Learned estimates of DFT results for possibly hypothetical materials (not calculations)

ML-r²SCAN+rVV10 run on rhombohedral HgZn4Sr6Te2Se9 (R3m), at 300 K finished: lattice contribution to the thermal conductivity with 100 nm grains = 0.95 W/m·K
ML-r²SCAN+rVV10 run on Mg2Ga2Te2S3 (P-3m1), at 300 K finished: lattice contribution to the thermal conductivity with 100 nm grains = 2.61 W/m·K
ML-r2SCAN run on orthorhombic Be2ZnTe3 (Fdd2), at 300 K finished: lattice contribution to the thermal conductivity with 100 nm grains = 5.7 W/m·K
ML-r2SCAN run on monoclinic ReLi5O6 (C2/m), at 300 K finished: lattice contribution to the thermal conductivity with 100 nm grains = 3.07 W/m·K
ML-r2SCAN run on Al5La3O12 garnet, at 300 K finished: lattice contribution to the thermal conductivity with 100 nm grains = 3.70 W/m·K
ML-r2SCAN run on tetragonal ordered Pb2Cd0.5Zn0.5BaS4 (P-42m), at 300 K finished: lattice contribution to the thermal conductivity with 100 nm grains = 0.76 W/m·K
ML-r2SCAN run on orthorhombic TiLa2O5 (Cmcm), at 300 K finished: lattice contribution to the thermal conductivity with 100 nm grains = 2.35 W/m·K
ML-r2SCAN run on La2Sc2Te3N2 (P21), at 300 K finished: lattice contribution to the thermal conductivity with 100 nm grains = 1.57 W/m·K
ML-r2SCAN run on orthorhombic InYO4 (Cmmm), at 300 K finished: lattice contribution to the thermal conductivity with 100 nm grains = 10.6 W/m·K
ML-r2SCAN run on CaZrNb2O8 (P2), at 300 K finished: lattice contribution to the thermal conductivity with 100 nm grains = 3.09 W/m·K
ML-r²SCAN+rVV10 run on monoclinic Bi2GeTe4 (C2/m), at 300 K finished: lattice contribution to the thermal conductivity with 100 nm grains = 0.73 W/m·K
ML-r²SCAN+rVV10 run on orthorhombic HgSrGeTe4 (Ama2), at 300 K finished: lattice contribution to the thermal conductivity with 100 nm grains = 0.385 W/m·K
ML-r2SCAN run on monoclinic GeSi2N4 (C2), at 300 K finished: lattice contribution to the thermal conductivity with 100 nm grains = 27.5 W/m·K
ML-r2SCAN run on trigonal Cr2S3 (P-3), at 300 K finished: lattice contribution to the thermal conductivity with 100 nm grains = 6.8 W/m·K
ML-r²SCAN+rVV10 run on monoclinic As2Te3 (C2), at 300 K finished: lattice contribution to the thermal conductivity with 100 nm grains = 1.02 W/m·K
ML-r²SCAN+U run on monoclinic Be3Ba2O8 (C2/m), at 300 K finished: lattice contribution to the thermal conductivity with 100 nm grains = 2.33 W/m·K
ML-r²SCAN+rVV10 run on GaPSe4 (C2/c), at 300 K finished: lattice contribution to the thermal conductivity with 100 nm grains = 1.48 W/m·K
ML-r²SCAN+U run on rhombohedral VMn6O12 (R-3), at 300 K finished: lattice contribution to the thermal conductivity with 100 nm grains = 2.65 W/m·K
ML-r²SCAN+rVV10 run on cubic Cd3S2Cl2 (I2_13), at 300 K finished: lattice contribution to the thermal conductivity with 100 nm grains = 0.73 W/m·K
ML-r²SCAN+rVV10 run on Cd4MgS5 (I-4), at 300 K finished: lattice contribution to the thermal conductivity with 100 nm grains = 2.94 W/m·K
ML-r²SCAN+rVV10 run on monoclinic In3ScAs3PS16 (P2/m), at 300 K finished: lattice contribution to the thermal conductivity with 100 nm grains = 0.80 W/m·K
ML-r2SCAN run on orthorhombic TiAlCsO4 (Pna2_1), at 300 K finished: lattice contribution to the thermal conductivity with 100 nm grains = 1.30 W/m·K
ML-r²SCAN+rVV10 run on tetragonal Bi2Sr4O (I4mm), at 300 K finished: lattice contribution to the thermal conductivity with 100 nm grains = 1.44 W/m·K
ML-r2SCAN run on Ca2MgS3 (P-3m1), at 300 K finished: lattice contribution to the thermal conductivity with 100 nm grains = 6.5 W/m·K